ML-HSE06 gives lead titanium oxide (Pb₂TiO₄) (P4₂/mbc) an estimated band gap of 2.8 eV.
ML-HSE06 gives HgGeS₂O₈ (R3̄m) an estimated band gap of 4.5 eV.
ML-HSE06 predicts that NbHCl₆ (P4₂/nmc) has an estimated band gap of 3.2 eV.
ML-HSE06 predicts that Th₃SbAs₃ (P4/nmm) has an estimated band gap of 0.0 eV.
ML-HSE06 gives P₂H₁₀C₁₂OF₁₀ (P2₁) an estimated band gap of 5.2 eV.
ML-HSE06 predicts that HCoO₂ (P6₃/mmc) has an estimated band gap of 4.1 eV.
ML-HSE06 predicts that CoTa2S6 (Pm) has an estimated band gap of 0.0 eV.
ML-HSE06 predicts that C₈H₁₂ClNO₆ (P1̄) has an estimated band gap of 4.7 eV.
ML-DD-r²SCANH with spin-orbit coupling gives cesium zinc hydride (Cs₂ZnH₄) (Pnma) an estimated band gap of 6.6 eV.
ML-HSE06 predicts that Co2MnF6 (P42/mnm) has an estimated band gap of 4.6 eV.
ML-HSE06 predicts that CrMgTeO₆ (P3̄1c) has an estimated band gap of 2.3 eV.
ML-HSE06 gives K₆Be₃B₄O₁₂ (R3c) an estimated band gap of 5.6 eV.
ML-HSE06 predicts that Sn₃Na₃AsP₂ (P1̄) has an estimated band gap of 1.1 eV.
ML-HSE06 predicts that elemental boron (P4₂/ncm) has an estimated band gap of 2.1 eV.
ML-HSE06 predicts that C10H10B2N4 (P-1) has an estimated band gap of 4.6 eV.
ML-HSE06 gives AuRa₂BaSF₈ (P1̄) an estimated band gap of 2.1 eV.
ML-HSE06 predicts that PaHTeCl (R3m) has an estimated band gap of 1.6 eV.
an ML model of an optimally tuned hybrid with spin-orbit coupling gives HfGe2WN6 (P-1) an estimated band gap of 2.4 eV.
ML-HSE06 predicts that PbRb₂Te₃O₁₂ (R3̄m) has an estimated band gap of 2.4 eV.
ML-HSE06 predicts that Sm4TeO3 (Pm-3m) (remark: 4f levels left out) has an estimated band gap of 0.0 eV.
ML-HSE06 predicts that lithium hafnium bromide (Li₂HfBr₆) (Fdd2) has an estimated band gap of 4.3 eV.
ML-GW (G0W0 from r²SCAN) gives Tl₂BaTeS₄ (P4̄3m) an estimated band gap of 2.0 eV.
ML-HSE06 gives HfNF (P1̄) an estimated band gap of 3.6 eV.
ML-HSE06 gives TaFrCl₂F₄ (Cmc2₁) an estimated band gap of 5.8 eV.